Q: What does ML-HSE06 give for Cu2Ag4Mo3S12 (P-1)?
A: The predicted E$_g$ is 1.6 eV.

Task: estimate the ML-HSE06 result for triclinic C$_{15}$H$_9$BrN$_2$O$_3$S (P$\bar{1}$, No. 2).
Answer: predicted E$_g$ 3.0 eV

Q: What does ML-HSE06 give for jervisite (NaScSi$_2$O$_6$)?
A: The predicted E$_g$ is 7.1 eV.

Q: What does ML-HSE06 give for C20H24N2O6 (P-1)?
A: The predicted E$_g$ is 3.6 eV.